Surrogate-model predictions

Task: estimate the ML-estimated r2SCAN+rVV10 result for CuAu3(111) grown on ZnPdF6(0001) (remark: this method failed a lab check: work of separation).
Answer: interface separation energy 1.37 J/m2

Q: What does ML-estimated r2SCAN+rVV10 give for NbRh3(110) grown on trigonal Si3N4(10-10) (remark: this method failed a lab check: work of separation)?
A: The interface separation energy is 3.7 J/m2.

Task: estimate the ML-estimated r2SCAN+rVV10 result for MoSe2(0001) grown on KI(100).
Answer: interface separation energy 0.24 J/m2

Task: estimate the ML-estimated r2SCAN+rVV10 result for I-42m Cu2HgSiTe4(001) on I4/mmm Bi2O2Se(101).
Answer: interface separation energy 0.52 J/m2